Machine-learning estimates for materials that may not exist (not calculations)

compound, space group, case, method, remark, result
V₈Fe₃Ir, I4/m, -, ML-DFT (r2SCAN), -, electrical resistivity at 300 K 24 micro-ohm cm
scandium, P6₃/mmc, dilute solid solution of tantalum, ML-DFT (r2SCAN), -, solution energy E_sol (elemental solute reference) 0.9 eV
V(110)/β-gallia-type Ga₂O₃(010) interface, -, -, ML-r2SCAN+rVV10, this method failed a lab check, interfacial cleavage energy 3.8 J m⁻²
ScSe₂O, R-3m, -, ML-hybrid DFT (HSE06), -, predicted energy gap 0.0 eV
Sr2EuGa5Ge2O15, C2221, -, ML-DFT (r2SCAN), -, effective mass of electrons 25 m₀
"Si–Mg–La–O–N glass (23.4 at.% Si, 9.7 at.% Mg, 7.3 at.% La, 44.1 at.% O and 15.5 at.% N)", -, -, ML-DFT (r2SCAN), a learned potential made the glass, predicted electronic gap counting tail states 3.4 eV
non-crystalline TaCoAlFe (atomic ratio Ta:Co:Al:Fe = 56:25:11:8), -, -, ML-DFT (r2SCAN), a learned potential made the glass, gravimetric density 13.4 g/cm^3
carbon, P6₃/mmc, dilute substitutional sulfur, ML-r2SCAN+rVV10, -, solution energy E_sol (elemental solute reference) 2.6 eV
amorphous Sb22Ge2Se54S22, -, -, ML-r2SCAN with HSE06's shift, a learned potential made the glass; this method failed a lab check, predicted Tauc gap 1.4 eV
dibismuth tritelluride, R-3m, hydrogen interstitial defect, ML-hybrid DFT (HSE06), further charges may be stable, transition level ε(+/0) measured from the VBM 0.8 eV
Ba3HfZr2O9, P-1, "neutral O vacancy, O-rich", ML-hybrid DFT (HSE06), -, formation energy E_f 6.7 eV
RbPrTe4, P4/nbm, "(101) surface, from the bulk band edges", ML-r2SCAN+rVV10, 4f levels left out, ionization potential (IP) 4.0 eV
Ta₂Ti₂Cr₃CdPd₇, R-3m, -, ML-DFT (r2SCAN), -, electrical resistivity at 300 K 66 micro-ohm cm
amorphous Ta60Ga28W12 oxide, -, -, ML-DFT (r2SCAN), a learned potential made the glass, static dielectric constant ε0 14
TiZrAsSe glass (atomic ratio Ti:Zr:As:Se = 47:17:17:19), -, -, ML-r2SCAN with HSE06's shift, a learned potential made the glass; this method failed a lab check, predicted Tauc gap 2.8 eV
Cs₂Cd₂AsP, Cm, -, ML-r2SCAN+rVV10, -, effective mass of electrons 0.16 m₀